crystal	space group	system	functional	remark	result
C16H16IN3O4	P-1	-	ML-r²SCAN+rVV10	-	average electron effective mass 8.6 mₑ
C₁₅H₁₆Br₂N₂Tc	P1̄	-	ML-hybrid DFT (HSE06)	-	predicted bandgap 2.90 eV
InZn₂LiS₄	I4̄	temperature: 300	ML-r²SCAN+rVV10	-	mean κ_lat at 300 K with no phonon–isotope scattering (r2SCAN phonon BTE) 12.8 W m-1 K-1
In0.0625Ga0.9375As0.6875P0.3125/GaAs0.5625P0.4375 on AlAs(001)	-	-	ML-HSE06 + spin-orbit coupling	this method failed a lab check	CBO (GaAs₀.₅₆₂₅P₀.₄₃₇₅ − In₀.₀₆₂₅Ga₀.₉₃₇₅As₀.₆₈₇₅P₀.₃₁₂₅) 0.17 eV
V₁₁MnN₆H₂	P1	(101̄) slab	ML-DFT (r2SCAN)	-	surface energy σ 2.18 J/m2
La₂SiTe	I4̄2d	-	ML-DFT (r2SCAN)	-	static εr 29.2
Ca₆Sb₂Te₃	C2/m	antisite tellurium on the antimony sublattice (Te_Sb)	ML-r²SCAN+rVV10 with HSE06 band edges	further charges may be stable	acceptor level (0/−) above Ev 1.36 eV
Sn₂InMg₇	I4/mmm	-	ML-DFT (r2SCAN)	-	free-carrier plasma frequency 3.64 eV
AlPt₂Mg₄Ge	P6̄m2	-	ML-DFT (r2SCAN)	-	predicted bandgap 0.00 eV
Ca8Nb7O22	Ccc2	(010) surface	ML-DFT (r2SCAN)	-	vacuum work function 2.46 eV
AgMg(110) on MgF2(110) (rutile structure)	-	-	ML-r²SCAN+rVV10 with HSE06 band edges	-	n-type barrier height 2.11 eV
Tb3PdSe7	P2221	-	ML-r²SCAN+rVV10	-	G-modulus 36.7 GPa
P42/ncm AuBr(001) on R-3 CrCl3(0001)	-	-	ML-r²SCAN+rVV10 with HSE06 band edges	-	VBO (AuBr − CrCl₃) 2.53 eV
Mg₂InDy₂	P4/mbm	(110) slab	ML-DFT (r2SCAN)	-	vacuum work function 3.58 eV
Cu₂SrBGe	I4mm	(104) slab	ML-DFT (r2SCAN)	-	surface energy σ 0.95 J/m2
ZnPd₃	Pnma	-	ML-r²SCAN, quasi-harmonic to first order	-	r2SCAN-calculated average linear thermal expansivity at T = 300 K 13.3 ppm/°C
La₂Ca₃N₄	C2/m	-	ML-DFT (r2SCAN)	-	G-modulus 33.0 GPa
VMg₂Y₃S₈	R3̄m	(101̄7) slab	an ML model of the study of adsorption in HSE06+D4 (starting from r²SCAN+rVV10's structures)	-	adsorption energy ΔE_S calculated with HSE06+D4 -0.38 eV
amorphous Si35Ta34La31 oxynitride with 40% N	-	-	ML-DFT (r2SCAN)	a learned potential made the glass	form. energy -2.40 eV atom⁻¹
BaCaW2O8	C2221	-	ML-DFT (r2SCAN)	-	electronic contribution to the dielectric constant 3.43
film of P6̄2m tantalum nitride (112̄0) on R3̄m LaSb₅O₁₂(101̄4)	-	-	ML-r²SCAN+rVV10	this method failed a lab check	work of separation 1.11 J/m2
(Ta,Ac)Ox-inserted amorphous SiO₂/HfO₂ (inserted cations: 75% Ta, 25% Ac)	-	-	ML-DFT (r2SCAN)	a learned potential made the glass; this method failed a lab check; the HfO2 is largely crystalline	Vth change -0.271 V
Co₂₂ZrTh₁₅P₂	Cm	-	ML-DFT (r2SCAN)	-	free-carrier plasma frequency 1.55 eV
PbSnO3/Ba0.5Pb0.5Sn0.5Ti0.5O3 on LaYO3(001)	-	-	an ML model of a dielectric-dependent hybrid + spin-orbit coupling	this method failed a lab check	VBO (PbSnO₃ − Ba₀.₅Pb₀.₅Sn₀.₅Ti₀.₅O₃) 0.17 eV
Pm3̄m HoRh(110) on a Pmc2₁ ScAlN₂(010) [wurtzite (10-10)] substrate	-	-	ML-r²SCAN+rVV10 with HSE06 band edges	this method failed a lab check; 4f levels left out	n-type barrier height 1.88 eV
a-Hf₀.₇Ba₀.₃O₁.₀₃N₀.₄₄ on a ML molybdenum diselenide substrate	-	-	ML-r²SCAN with hybrid band edges	a learned potential made the glass; this method failed a lab check	conduction band discontinuity (Hf₀.₇Ba₀.₃O₁.₀₃N₀.₄₄ relative to MoSe₂) 2.46 eV
Ga₃CoY₃Ge₂	P6̄2m	(101̄0) slab	ML-RPBE	-	RPBE-calculated oxygen adsorption energy ΔE_O* -1.80 eV
Cd₂MgS₃	Imm2	cadmium-site aluminum (Al_Cd), in the growth that favours it most	ML-r²SCAN with HSE06 band edges	further charges may be stable	midgap formation energy -0.63 eV
Ga₉Rb₂Fr	I4̄m2	(103) slab	ML-DFT (r2SCAN)	-	surface energy σ 0.56 J/m2
glassy Te₃₃As₂₉Ge₂₁S₉Mg₈	-	-	ML-r²SCAN+D3	a learned potential made the glass	form. energy -0.08 eV atom⁻¹
RbAg2AsO4	I-43m	-	ML-DFT (r2SCAN)	-	mean κ_lat at 300 K with no phonon–isotope scattering (r2SCAN phonon BTE) 0.80 W m-1 K-1
Mo2CH	P-3m1	neutral C vacancy, C-rich	ML-DFT (r2SCAN)	-	formation enthalpy 0.28 eV